# Values estimated by a neural network for real and hypothetical materials (not calculations)

## Ba2NbF8 [Pnma]
ML-r2SCANh results
static dielectric constant: 9.3